{"formula": "LaTaSe4", "sg": "I41/a", "xc": "ML-G0W0 with spin-orbit coupling", "estimated band gap [eV]": 1.9}
{"formula": "bilayer HfGeTe₄", "xc": "ML-r2SCAN+rVV10", "remark": "this method failed a lab check", "work of separation W_sep [J m⁻²]": 0.35}